{"compound": "Cd₂NbSbO₇", "space_group": "P4₁22", "method": "ML-r2SCAN", "strongest infrared line [cm-1]": 442}
{"compound": "Sr₃FeRhO₆", "space_group": "C2/c", "method": "ML-r²SCAN+U and HSE06", "strongest infrared line [cm-1]": 461}
{"compound": "YGeSbO₅", "space_group": "Pbca", "method": "ML-r2SCAN", "strongest infrared line [cm-1]": 639}
{"compound": "Na₂ZnCoF₆", "space_group": "P2₁/c", "method": "ML-r²SCAN+U and HSE06", "strongest infrared line [cm-1]": 378}
{"compound": "Cs₂RbMg₃Si₃Te₉", "space_group": "C2/m", "method": "ML-r²SCAN+rVV10 and r²SCAN", "strongest infrared line [cm-1]": 359}
{"compound": "CsTaO₃", "space_group": "Pbcm", "method": "ML-r2SCAN", "strongest infrared line [cm-1]": 596}
{"compound": "RbSmSe₂", "space_group": "R3̄m", "method": "ML-r²SCAN+rVV10 and r²SCAN", "strongest infrared line [cm-1]": 127}
{"compound": "La₁₁Y₅O₂₄", "space_group": "C2", "method": "ML-r2SCAN", "strongest infrared line [cm-1]": 267}
{"compound": "Na₄ZnP₂", "space_group": "R3̄m", "method": "ML-r²SCAN+rVV10 and r²SCAN", "strongest infrared line [cm-1]": 369}
{"compound": "YCaF₅", "space_group": "C2/c", "method": "ML-r²SCAN+U and HSE06", "strongest infrared line [cm-1]": 350}
{"compound": "NaCrVF₆", "space_group": "P312", "method": "ML-r²SCAN+U and HSE06", "strongest infrared line [cm-1]": 461}
{"compound": "Ca₂AlNbO₆", "space_group": "Ibam", "method": "ML-r2SCAN", "strongest infrared line [cm-1]": 333}
{"compound": "Sr₂PdF₈", "space_group": "R3", "method": "ML-r²SCAN and HSE06", "strongest infrared line [cm-1]": 543}
{"compound": "C₆H₄Cl₂N₂NiS", "space_group": "Pmma", "method": "ML-r²SCAN+rVV10 and HSE06", "strongest infrared line [cm-1]": 790}
{"compound": "Ba₂Li₂ClF₇", "space_group": "P2₁/m", "method": "ML-r²SCAN+U and HSE06", "strongest infrared line [cm-1]": 334}
{"compound": "Mn₄TeWO₈", "space_group": "Pbam", "method": "ML-r²SCAN+U and HSE06", "strongest infrared line [cm-1]": 565}
{"compound": "Ba₄Cu₂O₇", "space_group": "P2₁/c", "method": "ML-r2SCAN", "strongest infrared line [cm-1]": 458}
{"compound": "Cs₂BaFe₂O₅", "space_group": "P1̄", "method": "ML-r2SCAN", "strongest infrared line [cm-1]": 570}
{"compound": "C₁₅H₁₇ClN₂", "space_group": "P1̄", "method": "ML-r²SCAN+rVV10 and HSE06", "strongest infrared line [cm-1]": 2119}
{"compound": "SrAlGa₃O₇", "space_group": "Pmn2₁", "method": "ML-r²SCAN and HSE06", "strongest infrared line [cm-1]": 713}
{"compound": "Cs₄MnCl₆", "space_group": "R3̄c", "method": "ML-r²SCAN+rVV10 and r²SCAN", "strongest infrared line [cm-1]": 158}
{"compound": "Ca2LaSbO6", "space_group": "Pc", "method": "ML-r2SCAN", "strongest infrared line [cm-1]": 383}
{"compound": "Mg₃CoO₄", "space_group": "Pmn2₁", "method": "ML-r²SCAN+U and HSE06", "strongest infrared line [cm-1]": 483}
{"compound": "Be2SiSe4", "space_group": "Cc", "method": "ML-r²SCAN+rVV10 and r²SCAN", "strongest infrared line [cm-1]": 467}